Estimates for ideal, clean interfaces

When the tetragonal Pd4S(110)/trigonal Te(10-10) interface is calculated with ML-predicted r²SCAN+rVV10 (remark: this method failed a lab check: work of separation), the work of separation is 2.2 J/m². We ran ML-predicted r²SCAN+rVV10 on the body-centered cubic Li(100)/cubic RhSi(100) interface and found that its work of separation is 2.2 J/m². We ran ML-predicted r²SCAN+rVV10 on Pnma Pt3Ge2(100) on P-6m2 ZrTe(11-20) and found that its work of separation is 2.7 J/m². We ran ML-predicted r²SCAN+rVV10 on the Fe2P-type Pd2Si(0001)/hexagonal Cr2AlC(0001) interface and found that its work of separation is 4 J/m². We ran ML-predicted r²SCAN+rVV10 on P-62m Pd2Si(0001) on Pmmn Cu3Sn(100) and found that its work of separation is 2.5 J/m². We ran ML-predicted r²SCAN+rVV10 on Fm-3m Cu(100) on I4/mcm W5Si3(110) and found that its work of separation is 3.8 J/m². We ran ML-predicted r²SCAN+rVV10 on Pmc21 AlGaN2(010) [wurtzite (10-10)] on R-3m B6As(01-12) and found that its work of separation is 3 J/m². When the hcp Er(10-11)/tetragonal Rb2CaH4(001) interface is calculated with ML-predicted r²SCAN+rVV10 (remark: this method failed a lab check: work of separation), the work of separation is 0.6 J/m². We ran ML-predicted r²SCAN+rVV10 on Im-3m Cr(100) on Fd-3m YIr2(110) and found that its work of separation is 4.2 J/m². When the tetragonal PaAs2(001)/hexagonal Co(0001) interface is calculated with ML-predicted r²SCAN+rVV10, the work of separation is 2.8 J/m². We ran ML-predicted r²SCAN+rVV10 on Fm-3m VN(100) on I-43m Li3NbO4(100) (remark: this method failed a lab check: work of separation) and found that its work of separation is 2.2 J/m². We ran ML-predicted r²SCAN+rVV10 on the MAX-phase V2GaC(10-10)/face-centered cubic Au(110) interface and found that its work of separation is 2.4 J/m². When the orthorhombic SrSn(111)/cubic RhSi(110) interface is calculated with ML-predicted r²SCAN+rVV10, the work of separation is 1.6 J/m². We ran ML-predicted r²SCAN+rVV10 on Cmcm ZrSi(010) on F-43m CdSe(100) (remark: this method failed a lab check: work of separation) and found that its work of separation is 1.4 J/m². When Fm-3m NbN(100) on F-43m ZnS(111)A is calculated with ML-predicted r²SCAN+rVV10 (remark: this method failed a lab check: work of separation), the work of separation is 0.9 J/m². When P-6m2 MoP(10-11) on Fddd TiSi2(010) is calculated with ML-predicted r²SCAN+rVV10, the work of separation is 3.4 J/m². When the cubic CdSe(100)/tetragonal TlInSe2(211) interface is calculated with ML-predicted r²SCAN+rVV10, the work of separation is 0.5 J/m². When P63mc ZnO(10-10) on Pnnm FeP2(010) is calculated with ML-predicted r²SCAN+rVV10, the work of separation is 1.2 J/m². When the hexagonal MoP(10-11)/MgCu2-type YPt2(110) interface is calculated with ML-predicted r²SCAN+rVV10, the work of separation is 3.2 J/m². We ran ML-predicted r²SCAN+rVV10 on P63/mmc MnTe(10-10) on Fm-3m BaS(100) and found that its work of separation is 0.3 J/m². We ran ML-predicted r²SCAN+rVV10 on the cubic YPo(100)/cubic ScPt(110) interface and found that its work of separation is 1.3 J/m². We ran ML-predicted r²SCAN+rVV10 on the body-centered cubic Li(110)/orthorhombic Ca3VN3(010) interface (remark: this method failed a lab check: work of separation) and found that its work of separation is 0.9 J/m². We ran ML-predicted r²SCAN+rVV10 on the orthorhombic Sr2Nb2O7(010)/orthorhombic CuSbS2(001) interface and found that its work of separation is 0.3 J/m². When Fd-3m Ge(100) on P4/nmm LaCuOSe(101) is calculated with ML-predicted r²SCAN+rVV10, the work of separation is 1 J/m². We ran ML-predicted r²SCAN+rVV10 on Sr(111) in contact with WB(112) (α-MoB type) (remark: this method has passed no lab check, and failed one on pairs that react) and found that its work of separation is 2.2 J/m². When the tetragonal NbRu(101)/cubic V3Si(100) interface is calculated with ML-predicted r²SCAN+rVV10, the work of separation is 4.8 J/m². When the hexagonal HfB2(10-11)/tetragonal Y2BiO2(101) interface is calculated with ML-predicted r²SCAN+rVV10, the work of separation is 1.6 J/m². We ran ML-predicted r²SCAN+rVV10 on the cubic Pd3Sn(111)/monoclinic Pt3Si(11-1) interface and found that its work of separation is 3.3 J/m². When the hexagonal Ti(0001)/antifluorite Na2O(111) interface is calculated with ML-predicted r²SCAN+rVV10 (remark: this method failed a lab check: work of separation), the work of separation is 1.1 J/m². When the CaF2-type NiSi2(110)/half-Heusler TaRuSb(110) interface is calculated with ML-predicted r²SCAN+rVV10 (remark: this method failed a lab check: work of separation), the work of separation is 2.7 J/m². We ran ML-predicted r²SCAN+rVV10 on Fm-3m Al(111) on R-3 CaPdF6(11-20) (remark: this method failed a lab check: work of separation) and found that its work of separation is 3 J/m². We ran ML-predicted r²SCAN+rVV10 on the cubic MgAu(110)/cubic HfRu(110) interface and found that its work of separation is 3.4 J/m².